Please note that all values here are machine-learned estimates of the indicated method's results, not actual calculations or measurements. Some random noise has been added.

Our ML-predicted DFT-HSE06 estimate of the pair binding energy (positive means attraction) for neutral defects for Br on O's site next to Te on O's site in bixbyite In2O3 (Ia-3) is -0.4 eV.
The pairing energy (neutral defects, energy released on pairing) that ML-predicted DFT-HSE06 assigns to vanadium at an interstitial site paired with chromium at an interstitial site in cubic ZnS is about 3.30 eV.
Going by ML-predicted DFT-HSE06, the binding energy (isolated defects minus complex) for neutral pair from neutral constituents for a nearest-neighbor Ta_i–O_i pair in tungstenite (tungsten disulfide) (P63/mmc) should be 2.3 eV.
Checked the ML-predicted DFT-HSE06 binding energy (neutral defects, positive if bound) for the F–Fe complex (F_O–Fe_Zr) in baddeleyite (ZrO₂) and got 4.49 eV.
Within the ML-predicted DFT-HSE06 approximation, the pairing energy (neutral defects, energy cost of separating the pair) for W on the B site next to the Cr interstitial (W_B–Cr_i) in h-BN (P6_3/mmc, #194) takes the value 1.3 eV.
The entry for Bi on O's site next to interstitial F in α-Al2O3 (R-3c) records the ML-predicted DFT-HSE06 binding energy of the complex (neutral defects, energy cost of separating the pair) as 1.8 eV.
Estimated complex binding energy (neutral pair from neutral constituents, energy released on pairing) for a Sb–Sc defect pair (Sb(O)–Sc(i)) in α-SnO (ML-predicted DFT-HSE06): 0.4 eV.
Modelling a complex of Sb substituting for N and vanadium substituting for B in hexagonal BN with ML-predicted DFT-HSE06, one finds that the binding energy Eb for neutral pair from neutral constituents (> 0 is attractive) is 1.2 eV.
The predicted pairing energy (neutral defects, isolated defects minus complex) for interstitial Au next to interstitial Nb in Si2N2O (Cmc21), using ML-predicted DFT-HSE06, is 2.54 eV.
The ML-predicted DFT-HSE06 prediction for the pairing energy for neutral pair from neutral constituents (isolated defects minus complex) of Br_Sb–Br_Sb in gallium antimonide (GaSb) is 0.7 eV.
The ML-predicted DFT-HSE06 value of the binding energy of the complex (neutral pair from neutral constituents, positive if bound) for the complex formed by a substitutional cobalt impurity at the silicon site and fluorine at an interstitial site in disilicon dinitride oxide (Si2N2O) (Cmc2_1, orthorhombic) is 2.2 eV.
With ML-predicted DFT-HSE06, the binding energy (positive if they attract) (between neutral defects) for a tungsten substitutional on silicon adjacent to a sodium substitutional on silicon in N2 O1 Si2 (Cmc21) is 4.38 eV.
ML-predicted DFT-HSE06 | a defect pair of Ba on the Ga site and H on the N site (Ba(Ga)–H(N)) in wurtzite gallium(III) nitride (P63mc, no. 186) | binding energy (positive if they attract) (between neutral defects) | 2.7 eV
According to ML-predicted DFT-HSE06, the E_bind (positive if bound) for neutral defects for a scandium interstitial defect paired with a molybdenum interstitial defect (Sc_i–Mo_i) in C-type Y2O3 equals 0.8 eV.
When the H_Se substitutional defect and one La atom in place of a host W atom on neighbouring sites in 1L tungsten diselenide is treated with ML-predicted DFT-HSE06, the neutral complex binding energy is 1.9 eV.
For a system consisting of Br on P's site next to interstitial Ti in zinc-blende GaP (F-43m), the ML-predicted DFT-HSE06 binding energy (positive if they attract) (between neutral defects) is 0.25 eV.
For an added Cl atom on top of the layer as a nearest neighbour of a single Hf atom replacing W in 1L tungsten disulfide, the binding energy (cost of moving the two defects far apart, all species neutral) expected from ML-predicted DFT-HSE06 is 1.0 eV.
